Surrogate-model predictions

compound, symmetry, case, theory, remark, result
alpha-Al2O3, R-3c, Fe_Al substitutional defect directly beside the V_Al defect, ML-estimated HSE06, -, binding energy of the complex formed via Fe_Al(+1) + v_Al(+2) → Fe_Al–v_Al(+3) -0.23 eV
"Hf0.5Zr0.5O2 in hafnia's polar orthorhombic form, with Hf and Zr in alternate (001) planes", -, La on Hf's site next to interstitial O, surrogate HSE06, -, energy released by the reaction La_Hf(-1) + O_i(0) → La_Hf–O_i(-1) 0.45 eV
Si-I, -, Si at an interstitial site adjacent to Li substituting for Si, surrogate HSE06, shallow levels aren't counted, ε(+2/+1) above the valence band maximum 0.13 eV
bixbyite In2O3, -, Be at a site normally held by In and W at a site normally held by In on neighbouring sites, surrogate HSE06, -, binding energy of the complex formed via Be_In(-1) + W_In(+3) → Be_In–W_In(+2) 1.45 eV
MgO, -, "mobile interstitial Cu, q = 0, rock-salt", ML-predicted r2SCAN, -, migration barrier 0.44 eV
polar orthorhombic HfO2, -, Lu on Hf's site next to Sc on Hf's site, surrogate HSE06, shallow levels aren't counted, thermodynamic charge transition level (0/-2) from the valence band 1.13 eV
monoclinic ZrO2, -, Hf on Zr's site next to Zr on O's site, ML-HSE06, -, binding energy of the pair in charge state -2 0.23 eV
tetragonal rutile SnO2, -, nearest-neighbour configuration of Cl at an interstitial site and one Sc atom in place of a host Sn atom, ML-estimated HSE06, -, binding energy (positive if they attract) (Sc_Sn(+1) + Cl_i(+1) → Sc_Sn–Cl_i(+2)) 1.02 eV
wurtzite AlN, P63mc, single Sc atom replacing Al with substitutional Sr on the Al site as its nearest neighbour, ML-predicted HSE06, shallow levels aren't counted, +1/0 thermodynamic level (from VBM) 0.76 eV
4H-SiC, -, Cl on C's site next to Ru on Si's site, estimated HSE06, shallow levels aren't counted, ε(+1/-1) − E_V 2.62 eV
h-BN, P63/mmc, C on the N site paired with substitutional Cl on the N sublattice, ML-HSE06, -, charge-conserving binding energy for C_N(-1) + Cl_N(+2) → C_N–Cl_N(+1) 2.41 eV
ZnS, F-43m, "vacancy-mediated Hf diffusion, zinc-blende, on Zn's site, paired with a vacancy of Zn, charge -2", ML-estimated HSE06, -, kinetic barrier to long-range diffusion 1.66 eV
rhombohedral LaAlO3, R-3c, Ti_Al-Mn_i complex, surrogate HSE06, shallow levels aren't counted, +1/0 thermodynamic level (from VBM) 3.9 eV
alpha-GaN, -, Sn_Ga substitutional defect with the Re_Ga substitutional defect as its nearest neighbour, ML-predicted HSE06, shallow levels aren't counted, ε(+1/0) referenced to the valence band edge 2.6 eV
α-quartz SiO2, P3221, Br_O-Fe_i complex, estimated HSE06, shallow levels aren't counted, ε(0/-1) above the valence band maximum 5.77 eV
wurtzite ZnO, -, one Li atom in an interstitial position directly beside an interstitial Ni atom, ML-estimated HSE06, shallow levels aren't counted, position of the +3/+2 level above the VBM 0.44 eV
ZB GaAs, -, Sr_Ga substitution beside an As_Ga substitution, surrogate HSE06, shallow levels aren't counted, (0/-1) level measured from the valence band maximum 1.07 eV
"crystalline InGaZnO4, with Ga and Zn ordered in rows", -, Hf_In-Co_i complex, surrogate HSE06, shallow levels aren't counted, ε(+3/+2) referenced to the valence band edge 1.55 eV
Sc2O3, Ia-3, "F_O–V_O pair, q = +1, bixbyite", surrogate r2SCAN, -, hopping barrier for long-range diffusion 2.28 eV
hexagonal La2O3, P-3m1, 1NN complex of a single H interstitial with the Zr_La substitutional defect, estimated HSE06, -, binding energy (positive if they attract) (Zr_La(+1) + H_i(-1) → Zr_La–H_i(0)) 0.43 eV
β-Si3N4, -, Mg on Si's site next to Ta on Si's site, ML-HSE06, shallow levels aren't counted, 0/-1 transition level relative to the CBM (downward) 4.9 eV
Si2N2O, Cmc21, complex of Na at a site normally held by Si and F occupying one N site at nearest-neighbour separation, ML-predicted HSE06, -, binding energy (positive if they attract) (F_N(+2) + Na_Si(-1) → F_N–Na_Si(+1)) 3.61 eV
GeO2, P42/mnm, "Ga interstitial in charge state +3, rutile", surrogate r2SCAN, -, rate-limiting migration barrier 0.22 eV
WC-type TaN, -, Ni substituting N and migrating via a N vacancy, surrogate r2SCAN, -, migration barrier 4.78 eV
C, Fd-3m, first-neighbour pair formed by the Na_i defect and Si on the C sublattice, estimated HSE06, -, binding energy at E_F = mid-gap -0.18 eV
2H-WS2, P63/mmc, complex of substitutional Ti on the W site and one Sn atom in place of a host W atom at nearest-neighbour separation, estimated HSE06, shallow levels aren't counted, ε(0/-1) measured down from the conduction band edge 1.41 eV
ZrSiO4, I41/amd, "interstitially diffusing Sn [0], zircon-type", ML-HSE06, -, migration barrier 0.42 eV
anatase (TiO2), -, Ti vacancy as a nearest neighbour of C on the O sublattice, estimated HSE06, -, energy gain upon C_O(+4) + v_Ti(-4) → C_O–v_Ti(0) 3.66 eV
SrTiO3, I4/mcm, "phosphorus hopping via vacancies, tetragonal, on O's site, paired with a vacancy of O, charge +1", ML-predicted r2SCAN, -, rate-limiting migration barrier 1.34 eV
cubic yttria, -, complex of zirconium substituting for yttrium and an interstitial vanadium atom, estimated hybrid DFT (HSE06), shallow levels aren't counted, (4+/3+) transition level above the valence band 2.06 eV